Values estimated by a neural network for real and hypothetical materials.

Crystal & Symmetry & Functional & Largest longitudinal d [pC/N] \\
\hline
CaCuSeF$_5$ & P1 & ML-r2SCAN+U and HSE06 & 19 \\
CuBaAlS3 & Cm & ML-r2SCAN & 7 \\
CaThNb2O8 & Fmm2 & ML-r2SCAN & 15 \\
LiHgPO4 & Pna21 & ML-r2SCAN & 6 \\
Ag$_2$CdSiTe$_4$ & Pmn2$_1$ & ML-r2SCAN & 4 \\
perovskite LaWN$_3$ & - & ML-r2SCAN & 80 \\
ordered Sr$_{0.5}$Ba$_{0.5}$ZnF$_4$ & I$\bar{4}$ & ML-r2SCAN & 5 \\
half-Heusler LiAlGe & - & ML-r2SCAN & 5 \\
Mg$_2$Be$_3$ZnGe$_6$P$_{12}$ & P$\bar{4}$3n & ML-r2SCAN & 1 \\
La$_3$Bi$_5$O$_{12}$ & I$\bar{4}$3m & ML-r2SCAN & 1 \\
B$_2$ZnTi$_3$O$_{10}$ & I$\bar{4}$m2 & ML-r2SCAN & 1 \\
Tl$_3$AsO$_4$ & P6$_3$ & ML-r2SCAN & 13 \\
ordered Na$_{0.75}$Li$_{2.25}$AsO$_4$ & R3c & ML-r2SCAN & 4 \\
ZnSiAsP & Cc & ML-r2SCAN & 1 \\
Zn$_2$InTaN$_4$ & Pmn2$_1$ & ML-r2SCAN & 5 \\
KNaTiF$_6$ & P2$_1$2$_1$2$_1$ & ML-r2SCAN & 1 \\
Ho$_3$TaO$_7$ & P2$_1$ & ML-r2SCAN and HSE06 & 4 \\
AgGe$_2$GaS$_4$ & I$\bar{4}$2m & ML-r2SCAN & 10 \\
CaVCl7 & P21 & ML-r2SCAN+U and HSE06 & 9 \\
MgAl2Te4 & P2 & ML-r2SCAN+rVV10 and r2SCAN & 3 \\
Li$_2$Ga$_2$GeS$_6$ & Fdd2 & ML-r2SCAN & 8 \\
LiBe$_2$GaSe$_4$ & I$\bar{4}$2m & ML-r2SCAN & 1 \\
ordered Sn$_{0.5}$Ge$_{0.5}$Se & R3m & ML-r2SCAN+rVV10 and r2SCAN & 69 \\
Cu$_2$MgSnTe$_4$ & I$\bar{4}$2m & ML-r2SCAN+rVV10 and r2SCAN & 1 \\